Machine-learning estimates, not calculations

ML-estimated HSE06 predicts that the first-neighbour pair formed by Nb on the Hf sublattice and Li on the Hf sublattice in monoclinic HfO2 (remark: shallow levels aren't counted) has a transition level for +1/0 relative to the VBM of 0.92 eV.